Surrogate-model predictions

{"compound": "Sr(111) on Si3N4(10−10) (α-silicon nitride structure)", "method": "ML-predicted r²SCAN+rVV10", "remark": "this method failed its lab check", "interfacial work of separation [J m-2]": 2.3}
{"compound": "P63/mmc Co(0001) on Fm-3m BaF2(110)", "method": "ML-predicted r²SCAN+rVV10", "remark": "this method failed a lab check: work of separation", "interfacial work of separation [J m-2]": 0.4}
{"compound": "hexagonal Sc2O2S (0001)/orthorhombic SrGa2Te4 (010) interface", "method": "ML-predicted r²SCAN+rVV10", "interfacial work of separation [J m-2]": 0.3}
{"compound": "cubic LuPd (111)/cubic Ge (111) interface", "method": "ML-predicted r²SCAN+rVV10", "remark": "this method failed a lab check: work of separation", "interfacial work of separation [J m-2]": 2.3}
{"compound": "cubic TiRu (110)/cubic TiC (100) interface", "method": "ML-predicted r²SCAN+rVV10", "interfacial work of separation [J m-2]": 3.6}
{"compound": "Fm-3m Cu(111) on Pnma MoGe2(101)", "method": "ML-predicted r²SCAN+rVV10", "interfacial work of separation [J m-2]": 3}
{"compound": "SiO2 (110) [I-42d]/scheelite-type CaWO4 (112) interface", "method": "ML-predicted r²SCAN+rVV10", "interfacial work of separation [J m-2]": 1.5}
{"compound": "body-centered cubic Nb (100)/orthorhombic MoO3 (100) interface", "method": "ML-predicted r²SCAN+rVV10", "remark": "this method failed a lab check: work of separation", "interfacial work of separation [J m-2]": 3.5}